# Values estimated by a neural network for known or invented materials (not first-principles results)

We ran ML-r2SCAN on MnBiF6 (R-3) and found that its shear modulus G is 15.1 GPa.
When Ga4ZnPt (R-3m) is calculated with ML-r2SCAN, the shear modulus G is 24.5 GPa.
When Cu2ZrGe2 (I4/mmm) is calculated with ML-r2SCAN, the shear modulus G is 44.2 GPa.
We ran ML-r2SCAN on Al8RuZr2 (P4/mmm) and found that its shear modulus G is 78 GPa.
We ran ML-r2SCAN on CuCo3LaC (P6/mmm) and found that its shear modulus G is 63 GPa.
When AuLa3Ac12C2N5 (R3m) is calculated with ML-r2SCAN+rVV10, the shear modulus G is 19.2 GPa.
We ran ML-r2SCAN on ordered RhIn0.25Ga0.75 (I4/mmm) and found that its shear modulus G is 75 GPa.
When K5Ge2Se5 (P-1) is calculated with ML-r2SCAN, the shear modulus G is 10.1 GPa.